- AgAsSeO<sub>6</sub> (space group P312): ML-r2SCAN effective mass of a hole (m*<sub>h</sub>) 1.54 m0
- Re<sub>3</sub>Pd (space group Cmmm): ML-r2SCAN heat of formation 0.05 eV atom⁻¹
- Rb2RhF6 (space group P-3m1): ML-r2SCAN electron band mass 24.3 m0
- Li<sub>2</sub>V<sub>12</sub>CuIr (space group Fm-3m): ML-r2SCAN B<sub>0</sub> 162 GPa
- film of Bi (0001) on BeO (10−10): ML-r2SCAN+rVV10 with HSE06 band edges Schottky barrier to the conduction band 5.29 eV
- InGa4P5 (space group C2221), (501) surface: ML-r2SCAN+rVV10 E<sub>surf</sub> 1.00 J m-2
- Pd(001) on Hf-ended SrHfO3(010) (orthorhombic perovskite structure): ML-r2SCAN+rVV10 with HSE06 band edges Schottky barrier to the conduction band 3.15 eV
- Pd(Cl) alloy at 900 K: ML-r2SCAN free energy change per solute atom on segregation from the bulk to grain boundaries -0.80 eV
- RbTlHgBr<sub>4</sub> (space group P2<sub>1</sub>/m): ML-HSE06 electronic contribution to the dielectric constant 3.64
- SrIrSi (space group Cmce): ML-r2SCAN heat of formation -0.85 eV atom⁻¹
- Pd(001) on LiTaO3(11−20) (lithium niobate structure): ML-r2SCAN+rVV10 with HSE06 band edges Schottky barrier to the conduction band 1.93 eV
- BaCu2Be (space group R-3m), (10-14) surface: ML-r2SCAN WF 2.68 eV